# Predictions of a model fitted to DFT for known or invented materials

Formula	Symmetry	System	Theory	Remark	VBM depth below vacuum [eV]
EuTaO4	C2/c	(010) surface	ML-LDA	-	7.1
(10-1) PuYRb2Te4 surface	P-1	-	ML-r2SCAN+rVV10	-	4.1
Gd4TmTi4GaO17	P1	(111) surface	ML-r2SCAN+U	4f levels left out	6.6
(0001) calcium magnesium nitride surface	P-3m1	-	ML-r2SCAN	-	3.2